junction between GaAs1−xSbx (x = 0.9375) and GaP1−xSbx (x = 0.625), strained to GaAs (001) by ML-HSE06 + spin-orbit coupling (remark: this method failed a lab check) => valence band discontinuity ΔEv (positive if higher in GaAs0.0625Sb0.9375) 0.4 eV
junction between GaAs1−xSbx (x = 0.375) and Al0.25Ga0.75As0.5625Sb0.4375, strained to GaAs (001) by ML-HSE06 + spin-orbit coupling (remark: this method failed a lab check) => valence band discontinuity ΔEv (positive if higher in GaAs0.625Sb0.375) 0.1 eV
junction between Al0.0625Ga0.9375As0.25P0.75 and Al0.5Ga0.5As0.375P0.625, strained to GaP (001) by ML-HSE06 + spin-orbit coupling (remark: this method failed a lab check) => valence band discontinuity ΔEv (positive if higher in Al0.0625Ga0.9375As0.25P0.75) 0.2 eV
junction between InP and InxGa1−xAs (x = 0.3125), strained to In0.25Ga0.75As (001) by ML-HSE06 + spin-orbit coupling (remark: this method failed a lab check) => valence band discontinuity ΔEv (positive if higher in InP) -0.4 eV
junction between AlxGa1−xN (x = 0.1875) and In0.125Al0.5Ga0.375N, strained to GaN (0001) by ML-HSE06 + spin-orbit coupling (remark: this method failed a lab check) => valence band discontinuity ΔEv (positive if higher in Al0.1875Ga0.8125N) 0.0 eV
junction between In0.6875Al0.3125As0.9375Sb0.0625 and InxAl1−xSb (x = 0.75), strained to InP (001) by ML-HSE06 + spin-orbit coupling (remark: this method failed a lab check) => valence band discontinuity ΔEv (positive if higher in In0.6875Al0.3125As0.9375Sb0.0625) -1.0 eV
junction between GaN and Mg0.25Cd0.125Zn0.625O, strained to AlN (0001) by ML-HSE06 + spin-orbit coupling (remark: this method failed a lab check) => valence band discontinuity ΔEv (positive if higher in GaN) 0.1 eV
GaAs/GaAs0.75Sb0.25 on In0.25Al0.75As(001) by ML-HSE06 + spin-orbit coupling (remark: this method failed a lab check) => valence band discontinuity ΔEv (positive if higher in GaAs) -0.2 eV
junction between GaSb and In0.8125Ga0.1875As0.75Sb0.25, strained to ZnTe (001) by ML-HSE06 + spin-orbit coupling (remark: this method failed a lab check) => valence band discontinuity ΔEv (positive if higher in GaSb) 0.3 eV
In0.3125Ga0.6875N/ZnO on Al0.6875Ga0.3125N(0001) by ML-HSE06 + spin-orbit coupling (remark: this method failed a lab check) => valence band discontinuity ΔEv (positive if higher in In0.3125Ga0.6875N) 0.3 eV
junction between Zn0.9375Cd0.0625S0.6875Te0.3125 and AlAs1−xPx (x = 0.1875), strained to InP (001) by ML-HSE06 + spin-orbit coupling (remark: this method failed a lab check) => valence band discontinuity ΔEv (positive if higher in Zn0.9375Cd0.0625S0.6875Te0.3125) -0.1 eV
junction between InP and InxGa1−xAs (x = 0.375), strained to GaAs (001) by ML-HSE06 + spin-orbit coupling (remark: this method failed a lab check) => valence band discontinuity ΔEv (positive if higher in InP) -0.4 eV
junction between AlxIn1−xSb (x = 0.1875) and AlxGa1−xN (x = 0.9375), strained to GaN (0001) by ML-HSE06 + spin-orbit coupling (remark: this method failed a lab check) => valence band discontinuity ΔEv (positive if higher in Al0.1875In0.8125Sb) 2.5 eV
junction between Si1−xGex (x = 0.1875) and AlAs, strained to Ge (001) by ML-HSE06 + spin-orbit coupling (remark: this method failed a lab check) => valence band discontinuity ΔEv (positive if higher in Si0.8125Ge0.1875) 0.6 eV
junction between InxGa1−xP (x = 0.625) and Si1−xGex (x = 0.65625), strained to In0.1875Al0.0625Ga0.75As (001) by ML-HSE06 + spin-orbit coupling (remark: this method failed a lab check) => valence band discontinuity ΔEv (positive if higher in In0.625Ga0.375P) -0.8 eV
junction between MgxZn1−xO (x = 0.375) and GaN, strained to AlN (10−10) by ML-HSE06 + spin-orbit coupling (remark: this method failed a lab check) => valence band discontinuity ΔEv (positive if higher in Mg0.375Zn0.625O) -0.3 eV
AlAs0.4375Sb0.5625/In0.4375Al0.1875Ga0.375As0.6875Sb0.3125 on InP(001) by ML-HSE06 + spin-orbit coupling (remark: this method failed a lab check) => valence band discontinuity ΔEv (positive if higher in AlAs0.4375Sb0.5625) -0.3 eV
In0.25Ga0.75Sb/In0.875Al0.125As on In0.25Al0.75As(001) by ML-HSE06 + spin-orbit coupling (remark: this method failed a lab check) => valence band discontinuity ΔEv (positive if higher in In0.25Ga0.75Sb) 1.0 eV
junction between InxGa1−xAs (x = 0.8125) and In0.6875Al0.3125As0.125P0.875, strained to In0.5Ga0.5As (001) by ML-HSE06 + spin-orbit coupling (remark: this method failed a lab check) => valence band discontinuity ΔEv (positive if higher in In0.8125Ga0.1875As) 0.6 eV
junction between InxGa1−xAs (x = 0.4375) and GaAs1−xSbx (x = 0.75), strained to InP (001) by ML-HSE06 + spin-orbit coupling (remark: this method failed a lab check) => valence band discontinuity ΔEv (positive if higher in In0.4375Ga0.5625As) -0.6 eV
junction between InAs1−xPx (x = 0.3125) and In0.875Al0.125As0.875Sb0.125, strained to CdSe0.375Te0.625 (110) by ML-HSE06 + spin-orbit coupling (remark: this method failed a lab check) => valence band discontinuity ΔEv (positive if higher in InAs0.6875P0.3125) -0.1 eV
junction between ZnO and InxGa1−xN (x = 0.1875), strained to ZnO (0001) by ML-HSE06 + spin-orbit coupling (remark: this method failed a lab check) => valence band discontinuity ΔEv (positive if higher in ZnO) -0.1 eV
junction between InxAl1−xN (x = 0.125) and AlxGa1−xN (x = 0.8125), strained to In0.25Ga0.75N (0001) by ML-HSE06 + spin-orbit coupling (remark: this method failed a lab check) => valence band discontinuity ΔEv (positive if higher in In0.125Al0.875N) -0.1 eV
junction between In0.3125Ga0.6875As0.6875P0.3125 and Al0.625Ga0.375As0.75Sb0.25, strained to GaAs (001) by ML-HSE06 + spin-orbit coupling (remark: this method failed a lab check) => valence band discontinuity ΔEv (positive if higher in In0.3125Ga0.6875As0.6875P0.3125) -0.2 eV
junction between Si1−xGex (x = 0.96875) and AlAs, strained to Ge (001) by ML-HSE06 + spin-orbit coupling (remark: this method failed a lab check) => valence band discontinuity ΔEv (positive if higher in Si0.03125Ge0.96875) 1.2 eV
junction between InxGa1−xAs (x = 0.375) and MgS1−xSex (x = 0.5625), strained to In0.625Al0.375As (001) by ML-HSE06 + spin-orbit coupling (remark: this method failed a lab check) => valence band discontinuity ΔEv (positive if higher in In0.375Ga0.625As) 2.0 eV
junction between AlxGa1−xAs (x = 0.0625) and In0.25Ga0.75As0.9375Sb0.0625, strained to GaAs (110) by ML-HSE06 + spin-orbit coupling (remark: this method failed a lab check) => valence band discontinuity ΔEv (positive if higher in Al0.0625Ga0.9375As) -0.3 eV
junction between InxGa1−xP (x = 0.1875) and In0.1875Al0.8125As0.5625P0.4375, strained to InP (001) by ML-HSE06 + spin-orbit coupling (remark: this method failed a lab check) => valence band discontinuity ΔEv (positive if higher in In0.1875Ga0.8125P) 0.3 eV
junction between Ge and InAs1−xPx (x = 0.875), strained to InP (001) by ML-HSE06 + spin-orbit coupling (remark: this method failed a lab check) => valence band discontinuity ΔEv (positive if higher in Ge) 1.0 eV
junction between InxAl1−xP (x = 0.5625) and In0.3125Ga0.6875As0.75Sb0.25, strained to ZnSe (001) by ML-HSE06 + spin-orbit coupling (remark: this method failed a lab check) => valence band discontinuity ΔEv (positive if higher in In0.5625Al0.4375P) -1.2 eV
junction between Al0.5625Ga0.4375As0.8125P0.1875 and Ge, strained to ZnSe (001) by ML-HSE06 + spin-orbit coupling (remark: this method failed a lab check) => valence band discontinuity ΔEv (positive if higher in Al0.5625Ga0.4375As0.8125P0.1875) -1.0 eV
junction between InxAl1−xP (x = 0.0625) and AlxGa1−xP (x = 0.125), strained to GaAs (001) by ML-HSE06 + spin-orbit coupling (remark: this method failed a lab check) => valence band discontinuity ΔEv (positive if higher in In0.0625Al0.9375P) -0.5 eV